Estimates, from a fitted model

Table. ML-estimated band gap [eV].
ZnCeN2: 1.70
NaSc0.99Bi0.01S2: 3.02
Cs0.9Rb0.1SnI2Br: 1.38
Ba1.9YZn0.1GaTe5: 1.08
K2Ga2Sn0.9Si0.1Se6: 2.08
CsNb3W2O12: 1.69
B0.9In0.1P: 1.98
cubic ZrFeTe (F-43m, cubic): 0.75
Cu3Ge2Bi2As3Se5: 0.70
InS0.47Ge0.53: 0.77
Cs0.93Rb0.07PbI3: 1.85
cubic Cu3NbS3.7Se0.3 (P-43m, cubic): 2.50
Ce3Ag3Bi4: 0.12
Ca3Si2As3.97Sn0.03: 1.36
Cs0.98Na0.02PbPO4: 4.33
RbHgI3: 2.55
Bi1.985Ag0.015S3: 1.24
SrBiO(PO4): 3.74
In(AgS)3: 1.56
cubic LiZnAs0.15P0.85 (F-43m, cubic): 1.96
monoclinic SrLa3H5O8 (P21, monoclinic): 5.25
K2In3AgS6: 2.28
Al0.26Ga0.74As: 1.75
Cd0.4Mg0.6BiCuTe3: 0.48
trigonal LiY0.5Nd0.5Mo3O8 (P3m1, trigonal): 1.40
Cs1.9K0.1HgSe2H4O2: 2.30
Cd2In3Cl: 1.11
Ba3BiAsSe4Br4: 1.71
MnH2C2N4: 4.21
Sr0.97Sn0.03Se: 3.71
In0.12Al1.88HgTe4: 1.67
TiSi3Sb2P3: 0.70